Surrogate-model predictions

1. Im3̄m Na(111) covered by P4/mmm TiAl(001): estimated r²SCAN+rVV10 work of separation (WoS) 1.1 J m-2
2. NiAl(110) bonded to spinel-type MgAl₂O₄(001): estimated r²SCAN+rVV10 (remark: this method failed a lab check: a work of adhesion's change between two substrates) interfacial cleavage energy 0.6 J m-2
3. F4̄3m SiC(110) covered by Cmcm YGe(001): estimated r²SCAN+rVV10 (remark: this method failed a lab check: work of separation) work of separation (WoS) 2.1 J m-2
4. P6₃/mmc Zr(0001) covered by I4/mcm Ta₂Ni(110): estimated r²SCAN+rVV10 work of separation (WoS) 4.6 J m-2
5. Cmc21 Al4CO4(110) on Fm-3m CdF2(111): estimated r²SCAN+rVV10 work of separation (WoS) 1.4 J m-2
6. Cu3Au(111) on Pb-ended PbTiO3(100) (tetragonal perovskite structure): estimated r²SCAN+rVV10 (remark: this method failed a lab check: a work of adhesion's change between two substrates) interfacial cleavage energy 0.7 J m-2
7. P2₁3 RuSi(100) covered by Fm3̄m TiN(100): estimated r²SCAN+rVV10 (remark: this method failed a lab check: work of separation) work of separation (WoS) 2.3 J m-2
8. I4/mcm Hf2Si(101) on Im-3m Na(110): estimated r²SCAN+rVV10 work of separation (WoS) 1 J m-2
9. I4/mmm TiAl3(112) on Pm-3m NbRh3(110): estimated r²SCAN+rVV10 work of separation (WoS) 4.6 J m-2
10. Fm3̄m ThP(100) covered by Fm3̄m Ag(110): estimated r²SCAN+rVV10 work of separation (WoS) 1.8 J m-2
11. P6/mmm LaCu2(0001) on Im-3m Mo(110): estimated r²SCAN+rVV10 work of separation (WoS) 3.7 J m-2
12. I4̄2d CdSnP₂(110) covered by Fm3̄m AcH₂(111): estimated r²SCAN+rVV10 (remark: this method failed a lab check: work of separation) work of separation (WoS) 1.5 J m-2
13. Ia3̄ Dy₂O₃(110) covered by Pm3̄n Nb₃Sn(110): estimated r²SCAN+rVV10 (remark: this method failed a lab check: work of separation) work of separation (WoS) 2.3 J m-2
14. P2/c ZnWO₄(110) covered by P4/mmm PdHg(110): estimated r²SCAN+rVV10 (remark: this method failed a lab check: work of separation) work of separation (WoS) 0.8 J m-2
15. F4̄3m BP(100) covered by Fm3̄m KCl(100): estimated r²SCAN+rVV10 work of separation (WoS) 0.2 J m-2
16. I4̄2d CdSiAs₂(110) covered by Fm3̄m CaS(100): estimated r²SCAN+rVV10 work of separation (WoS) 0.5 J m-2
17. Pnma Sb₂S₃(100) covered by Fm3̄m PtSn₂(111): estimated r²SCAN+rVV10 (remark: this method failed a lab check: work of separation) work of separation (WoS) 0.4 J m-2
18. F4̄3m ScPdSb(100) covered by Fm3̄m Fe₃Al(100): estimated r²SCAN+rVV10 (remark: this method failed a lab check: work of separation) work of separation (WoS) 2.5 J m-2
19. P6₃/mcm Y₅Ge₃(101̄0) covered by Pm3̄m LaPd₃(100): estimated r²SCAN+rVV10 work of separation (WoS) 3.5 J m-2
20. P6/mmm NbB₂(101̄1) covered by Fd3̄m LaNi₂(110): estimated r²SCAN+rVV10 work of separation (WoS) 3.2 J m-2
21. P4₂/mnm MgF₂(101) covered by Pnma IrGe(011): estimated r²SCAN+rVV10 (remark: this method failed a lab check: work of separation) work of separation (WoS) 0.4 J m-2
22. Pm3̄m CsAu(110) covered by Fm3̄m VH₂(110): estimated r²SCAN+rVV10 (remark: this method failed a lab check: work of separation) work of separation (WoS) 0.9 J m-2
23. Fm3̄m NaH(100) covered by P6/mmm ScB₂(101̄1): estimated r²SCAN+rVV10 (remark: this method failed a lab check: work of separation) work of separation (WoS) 0.8 J m-2
24. C2/m BiSe₂(101̄) covered by Pmmn TaNi₃(010): estimated r²SCAN+rVV10 (remark: this method failed a lab check: work of separation) work of separation (WoS) 3.3 J m-2